| compound | symmetry | system | theory | remark | result |
|---|---|---|---|---|---|
| monolayer SnS2 on TaC(100) | - | - | ML-r2SCAN+rVV10 with HSE06 band edges | this method failed a lab check | electron barrier height 0.14 eV |
| germanium disulfide | Ibam, orthorhombic | - | ML-r2SCAN+rVV10 | - | effective mass of holes 1.77 mₑ |
| Ba4LiCa2H16Au | P-3 | - | ML-r2SCAN | - | effective mass of holes 1.10 mₑ |
| Pb(111)/Sr-terminated SrZrO₃(010) | - | - | ML-r2SCAN+rVV10 | this method failed a lab check | work of separation (WoS) 0.53 J/m^2 |
| Ga₉Ge₆Si₅S₈₀ glass (at.%) | - | - | ML-r2SCAN+D3 | a learned potential made the glass | formation energy per atom (ΔEf) -0.22 eV atom⁻¹ |
| Mn₃GaFe₃ intermetallic | C2/m, monoclinic | - | ML-r2SCAN | - | estimated band gap 0.00 eV |
| interface of GaAs₁₋ₓSbₓ (x = 0.9375) with HgₓMg₁₋ₓSe (x = 0.6875) on InP₀.₅Sb₀.₅(110) | - | - | ML-HSE06 + SOC | this method failed a lab check | valence band offset of GaAs₀.₀₆₂₅Sb₀.₉₃₇₅ with respect to Hg₀.₆₈₇₅Mg₀.₃₁₂₅Se 1.09 eV |
| silver oxide Ag₃O | P3̄m1, trigonal | - | ML-r2SCAN | - | estimated band gap 0.00 eV |
| Mg2LaIn | P4/mmm | (112) surface | ML-r2SCAN | - | E_surf 0.83 J/m^2 |
| CaSi2Te2S5 | Imm2 | In on Si's site | an ML model of the study of a defect (r2SCAN, against HSE06's band edges) | further charges may be stable | ΔEf of the defect at midgap under optimal growth conditions for its formation 0.68 eV |
| Co(0001)/V-terminated V₃Si(111) | - | - | ML-r2SCAN+rVV10 | this method failed a lab check | work of separation (WoS) 4.24 J/m^2 |
| La₃Se₄ contact to AlP(001) | - | - | ML-r2SCAN with HSE06 band edges | this method failed a lab check | electron barrier height 0.45 eV |